Surrogate-model predictions

Calculations on orthorhombic NiSi(111) with a cubic Yb(100) overlayer with estimated r²SCAN+rVV10 yield a work of separation of 2.87 J/m².

Calculations on R-3c Cr2O3(01-12) on Fm-3m MgS(100) with estimated r²SCAN+rVV10 yield a work of separation of 1.77 J/m².

With estimated r²SCAN+rVV10, we obtain for rhombohedral NaLuS2(0001) with a tetragonal CsN3(100) overlayer a work of separation of 0.6 J/m².

With estimated r²SCAN+rVV10, we obtain for orthorhombic AlInN2(010) [wurtzite (10-10)] with a tetragonal MoO2(101) overlayer (remark: this method failed a lab check: work of separation) a work of separation of 1.43 J/m².